Surrogate-model predictions for known or invented materials (not simulated directly).

1. In7BiO12 [C2/c, No. 15], Bi/In site exchange, charge: 0: ML-r2SCAN energy to exchange two nearby atoms 0.83 eV
2. hafnium tungstate (HfW2O8) [P-31c, No. 163], Hf/W site exchange, charge: 0: ML-r²SCAN+rVV10 energy to exchange two nearby atoms 2.95 eV
3. Ca3Zn3Po2Te4 [I-4], Zn and Ca on each other's sites, charge: 0: ML-r2SCAN energy to exchange two nearby atoms 1.21 eV
4. SrSb3 [R-3m], Sb and Sr on each other's sites, charge: 0: ML-r2SCAN energy to exchange two nearby atoms 1.41 eV
5. CaMn2Ge2 [I4/mmm, No. 139], Ge/Mn site exchange, charge: 0: ML-r2SCAN energy to exchange two nearby atoms 2.66 eV
6. KTbZnTe3 [Cmcm, No. 63], K/Tb site exchange, charge: 0: ML-r²SCAN+rVV10 energy to exchange two nearby atoms 1.64 eV
7. Mn3GeO [Cmcm], Ge and Mn on each other's sites, charge: 0: ML-r2SCAN energy to exchange two nearby atoms 2.22 eV
8. LaAu4GeP2 [P4/nmm, No. 129], Au/Ge site exchange, charge: 0: ML-r2SCAN energy to exchange two nearby atoms 0.60 eV